The numbers that follow are not calculations or measurements: all are machine-learned estimates of what the specified method would give. Some random noise has been added.

In the ML-predicted r2SCAN description of the Ir(001)/rhombohedral perovskite-type LaAlO3(11-20) boundary decorated with a sheet density of 1.2e15 Cl atoms per cm² (remark: not checked against measurements), the interfacial work of separation is 0.73 J/m².
This section concerns one Sc atom in an interstitial position directly beside Mo on the B sublattice in zinc-blende BAs, whose pairing energy (isolated neutral defects minus neutral pair, positive if bound) in ML-predicted HSE06 is 2.57 eV.
As for one Hf atom in place of a host Si atom paired with one Ge atom in place of a host Si atom at nearest-neighbour distance in Si, the defect-pair binding energy (all species neutral, positive for attraction) with ML-predicted HSE06 comes out at about 0.20 eV.
For interstitial Zr placed at the amorphous Hf0.7Ga0.3O1.85-on-SiGe3(001) interface (remark: an idealized interface; a learned potential made the glass), ML-predicted r2SCAN gives the bulk-to-interface transfer energy (dopant energy at the best interface site minus that in the semiconductor) as -5.28 eV.
The relaxed interfacial work of separation that ML-predicted r2SCAN assigns to Sb(0001) in contact with matlockite-type LaOBr(001) across an interface containing S impurities at 5.8e14 cm⁻² (remark: not checked against measurements) is 0.0 J/m2.
Note on the Ag(001)/VC(001) (rock salt structure) interface with a sheet density of 1.2e15 N atoms per cm² (remark: this method has passed no lab check, and failed one on pairs that react): relaxed film-substrate work of separation with ML-predicted r2SCAN+rVV10 is about 0.54 J/m2.
In ML-predicted r2SCAN, the segregation energy per dopant atom associated with In at a site normally held by Si where Pd2As meets Si(001) (remark: an idealized interface) is -1.47 eV.
We report the ML-predicted HSE06 pair binding energy (energy of the isolated neutral defects minus that of the neutral pair) for one Zr atom in place of a host Si atom as a nearest neighbour of Sn at a site normally held by Ge in SiGe, ordered as zinc blende (the real alloy is random) as 1.05 eV.
Our ML-predicted r2SCAN estimate of the interfacial segregation energy for Be occupying one Si site located at the SiGe(110)/NbGe2 (CrSi2 type) boundary (remark: an idealized interface) is -0.8 eV.
Our ML-predicted r2SCAN estimate of the work of separation (relaxed separated slabs minus the joined interface, per unit area, with the impurity on its preferred side) for the Ir(111)/tetragonal zirconia-type HfO2(101) boundary decorated with S at a coverage of 0.29 ML (remark: not checked against measurements) is 0.2 J/m².
The entry for RuAl(110) on TiC(001) (rock salt structure) with N at 4.0 atoms per nm² trapped beneath the film (remark: not checked against measurements) records the ML-predicted r2SCAN relaxed work of separation (impurity left on the energetically preferred surface) as about 2.5 J/m2.
For the pairing energy (isolated neutral defects minus neutral pair, positive if bound) of cubic BN with an interstitial Ta atom sitting right next to an interstitial Ti atom, ML-predicted HSE06 yields 3.6 eV.
ML-predicted HSE06 predicts the pair dissociation energy (energy needed to split the neutral pair into isolated neutral defects) for an interstitial vanadium atom and one Ni atom in an interstitial position on neighbouring sites in monoclinic HfO2 to be -0.25 eV.
Result for Ga on a host lattice site at the SiGe(001) face beneath a layer of AuGa2 (remark: an idealized interface), ML-predicted r2SCAN level, dopant segregation energy: about -0.28 eV.
In this work, the pair stabilization energy (energy saved by combining two neutral defects into a neutral complex) for the first-neighbour pair formed by interstitial Co and one H atom in place of a host Si atom in Si (Fd-3m) at the ML-predicted HSE06 level is 3.5 eV.
